{"formula": "amorphous As54Al46 oxynitride with 15% N", "xc": "ML-r2SCAN", "remark": "a learned potential made the glass", "formation energy per atom (ΔEf) [eV per atom]": -2.21}
{"formula": "LaCrO3(100) (Pnma) on top of NbSb2(001) (C2/m), coincidence cell 4", "xc": "ML-r2SCAN+rVV10", "remark": "this method failed a lab check", "ideal work of separation (W_sep) [J/m²]": 2.11}
{"formula": "IrCoNi2(110) slab", "sg": "Fm-3m", "xc": "ML-r2SCAN", "work function φ [eV]": 4.96}
{"formula": "Ga2HgS2", "sg": "P-3m1", "case": "temp. 300 K", "xc": "ML-r2SCAN+rVV10", "κL (isotopically pure) [W/(m K)]": 4.6}